# Surrogate-model predictions for real and hypothetical materials (not calculations)

At the ML-DFT-r2SCAN level, Sc5Ge3 (space group No. 193) shows a Drude plasma energy (maximum over directions) of 1.9 eV.
At the ML-DFT-r2SCAN level, Fe3Si (triiron silicide) (space group No. 140) shows a Drude plasma energy (maximum over directions) of 4.2 eV.
According to ML-DFT-r2SCAN, InPdNi2 (space group No. 123) has a Drude plasma energy (maximum over directions) of 4.8 eV.
At the ML-DFT-r2SCAN level, Co6PdAu (space group No. 38) shows a Drude plasma energy (maximum over directions) of 6.2 eV.
At the ML-DFT-r2SCAN level, GdAgBi (space group P63mc) shows a Drude plasma energy (maximum over directions) of 1.9 eV.
According to ML-DFT-r2SCAN, Pd8Zn9 (space group No. 71) has a Drude plasma energy (maximum over directions) of 7.0 eV.
According to ML-DFT-r2SCAN, MoFe (space group No. 51) has a Drude plasma energy (maximum over directions) of 4.7 eV.
According to ML-r2SCAN+rVV10, La5Ga2Te2 (space group No. 64) has a Drude plasma energy (maximum over directions) of 1.6 eV.
At the ML-DFT-r2SCAN level, RbAl3Ag5Au5 (space group No. 146) shows a Drude plasma energy (maximum over directions) of 4.4 eV.
According to ML-DFT-r2SCAN, KCo26Ni (space group P-3) has a Drude plasma energy (maximum over directions) of 4.9 eV.
According to ML-DFT-r2SCAN, Ba2Ni5Ga4 (space group No. 69) has a Drude plasma energy (maximum over directions) of 3.8 eV.
At the ML-DFT-r2SCAN level, Sr5Ga13Ni5Rh3 (space group P-1) shows a Drude plasma energy (maximum over directions) of 3.2 eV.
At the ML-DFT-r2SCAN level, Rh14SnB (space group No. 148) shows a Drude plasma energy (maximum over directions) of 4.8 eV.
According to ML-DFT-r2SCAN, Sc3FeN (space group No. 62) has a Drude plasma energy (maximum over directions) of 1.9 eV.
At the ML-DFT-r2SCAN level, Pt5HfIn3 (space group No. 193) shows a Drude plasma energy (maximum over directions) of 4.3 eV.
According to ML-DFT-r2SCAN, TiTa5C6 (space group No. 12) has a Drude plasma energy (maximum over directions) of 7.1 eV.
At the ML-DFT-r2SCAN level, SrHfCu10 (space group No. 47) shows a Drude plasma energy (maximum over directions) of 6.3 eV.
At the ML-DFT-r2SCAN level, Ca5Sn4Ga (space group P4/mmm) shows a Drude plasma energy (maximum over directions) of 6.6 eV.
At the ML-DFT-r2SCAN level, ScRu2 (space group No. 63) shows a Drude plasma energy (maximum over directions) of 5.1 eV.
At the ML-DFT-r2SCAN level, YVGe3 (space group No. 194) shows a Drude plasma energy (maximum over directions) of 1.1 eV.
At the ML-DFT-r2SCAN level, Zn7Al3 (space group P-1) shows a Drude plasma energy (maximum over directions) of 9.7 eV.
According to ML-DFT-r2SCAN, Ho2NiSi3 (space group No. 191) has a Drude plasma energy (maximum over directions) of 3.9 eV.
According to ML-DFT-r2SCAN, AcSr3Zn2 (space group C2/m) has a Drude plasma energy (maximum over directions) of 2.4 eV.
According to ML-DFT-r2SCAN, CoPt (space group No. 51) has a Drude plasma energy (maximum over directions) of 6.6 eV.
According to ML-DFT-r2SCAN, GdNi9Se3S6 (space group No. 166) has a Drude plasma energy (maximum over directions) of 2.4 eV.
At the ML-DFT-r2SCAN level, Ca3Ag4Hf7 (space group No. 12) shows a Drude plasma energy (maximum over directions) of 2.6 eV.
According to ML-DFT-r2SCAN, BaCu2As2 (space group No. 139) has a Drude plasma energy (maximum over directions) of 4.7 eV.
According to ML-DFT-r2SCAN, La2Pt3Si (space group No. 166) has a Drude plasma energy (maximum over directions) of 5.3 eV.
According to ML-DFT-r2SCAN, InAg12Pt6 (space group No. 166) has a Drude plasma energy (maximum over directions) of 5.4 eV.
According to ML-DFT-r2SCAN, GaIrFePt (space group R3m) has a Drude plasma energy (maximum over directions) of 5.5 eV.
At the ML-DFT-r2SCAN level, CaFe4Ge6 (space group No. 121) shows a Drude plasma energy (maximum over directions) of 0.7 eV.
At the ML-DFT-r2SCAN level, Y3MgC4 (space group No. 71) shows a Drude plasma energy (maximum over directions) of 3.5 eV.